Please note that all values here are machine-learned estimates of the indicated method's results, not actual calculations or measurements. Some random noise has been added.

Note on a W substitutional on Ge adjacent to a Na substitutional on Si (W_Ge–Na_Si) in zinc-blende Si₀.₅Ge₀.₅ (compositionally ordered alloy): complex binding energy for neutral defects (energy cost of separating the pair) with ML-HSE06 hybrid DFT is about 1.7 eV.
The ML-HSE06 hybrid DFT result for the pairing energy for neutral defects (energy released on pairing) of the Sc–Al complex (ScGe–AlGe) in zinc-blende SiGe (ordered alloy structure) is 0.3 eV.
For the interstitial trapping energy (energy before capture minus energy after, neutral charge states throughout) for a vacant site bordered by four Se in substitutional positions in diamond-cubic Ge (Fd-3m) after capturing the Li_i defect, the ML-HSE06 hybrid DFT value is about 1.5 eV.
For the sequential binding energy (energy with which the preformed neutral cluster holds one further neutral interstitial) for diamond-cubic Ge (Fd-3m) containing the N_i defect attached to a vacancy whose nearest neighbours include three N, the ML-HSE06 hybrid DFT value is 1.9 eV.
Modelling In on Si's site next to interstitial Nb in diamond cubic Si (Fd-3m) with ML-HSE06 hybrid DFT, one finds that the complex binding energy for neutral defects (isolated defects minus complex) is 1.4 eV.
With the ML-HSE06 hybrid DFT functional, the Eb (positive = bound) for neutral defects for the Nb_i–Br_Ge complex in Ge works out to 2.2 eV.
Entry for the defect in diamond-cubic Ge (Fd-3m) made by adding one Na atom in an interstitial position to the dopant-decorated vacancy Sb2V (remark: all defects neutral): ML-HSE06 hybrid DFT stepwise interstitial binding energy = 1.2 eV.
